1. RbInAl₂Br₈ [R3̄, #148]: ML-r2SCAN+rVV10 shifted to the HSE06 gap predicted absorption onset relative to the band gap 0.18 eV
2. DyCeCd₂As₂O₂ [P4mm, #99]: ML-r2SCAN shifted to the HSE06 gap (remark: 4f levels left out) predicted absorption onset relative to the band gap 0.17 eV
3. AsRh₃I₉Cl₃ [P1, #1]: ML-r2SCAN shifted to the HSE06 gap + SOC predicted absorption onset relative to the band gap 0.13 eV
4. KTi3P2H12 [Pm]: ML-r2SCAN shifted to the HSE06 gap predicted absorption onset relative to the band gap 0.15 eV
5. K₄Ba₈SbAs₃O₄ [Pm, #6]: ML-r2SCAN+rVV10 shifted to the HSE06 gap predicted absorption onset relative to the band gap 0.14 eV
6. CaHg₂MoPbWO₁₁ [Pc, #7]: ML-r2SCAN shifted to the HSE06 gap predicted absorption onset relative to the band gap 0.52 eV
7. K4La3NpS8 [R-3m]: ML-r2SCAN+rVV10 shifted to the HSE06 gap predicted absorption onset relative to the band gap 0.08 eV
8. Ba₂Sc₂SiSe₇ [P2₁, #4]: ML-r2SCAN shifted to the HSE06 gap predicted absorption onset relative to the band gap 0.37 eV
9. P₁₂H₂₂BN [Pm, #6]: ML-r2SCAN+rVV10 shifted to the HSE06 gap predicted absorption onset relative to the band gap 0.12 eV
10. K6ScBi2Sb6S21 [P-1]: ML-r2SCAN+rVV10 shifted to the HSE06 gap predicted absorption onset relative to the band gap 0.30 eV
11. LiNiCrF₆ [Pna2₁, #33]: ML-r2SCAN+U shifted to the HSE06 gap predicted absorption onset relative to the band gap 0.13 eV
12. AlHfF7 [Pnma]: ML-r2SCAN shifted to the HSE06 gap predicted absorption onset relative to the band gap 0.20 eV